Surrogate-model predictions for known or invented materials:

With ML-r²SCAN+rVV10, we obtain for NiH3IO6·6H2O (Pc) (remark: without LO-TO splitting) a highest phonon wavenumber at q = 0 (without LO–TO splitting) of 3658 cm⁻¹.
With ML-r²SCAN, we obtain for InGeAsS (P3m1, trigonal) (remark: without LO-TO splitting) a highest phonon wavenumber at q = 0 (without LO–TO splitting) of 304 cm⁻¹.